Output of a DFT surrogate (not first-principles results):

ML-r2SCAN gives the Yb-Ni-In compound YbNiIn4 (Pmm2) an ω_p of 3.80 eV.
ML-r2SCAN+rVV10 predicts that iridium ditelluride/single-layer MoSSe (Se side down) has an unrelaxed W_sep of 0.32 J/m².